Estimated by a model fitted to DFT

ML-predicted r²SCAN+rVV10 run on Au(001)/PtSi(011) (remark: this method has passed no lab check, and failed one on pairs that react) finished: work of separation = 2.5 J/m^2
ML-predicted r²SCAN+rVV10 run on I4/mcm SrS2(112) on P-4m2 InGaP2(001) [zincblende (100)] finished: work of separation = 0.9 J/m^2
ML-predicted r²SCAN+rVV10 run on NdHg(100)/Pd7Se4(100) interface finished: work of separation = 3.7 J/m^2
ML-predicted r²SCAN+rVV10 run on P63/mmc Ta3AlC2(0001) on Im-3m Mo(110) finished: work of separation = 5.5 J/m^2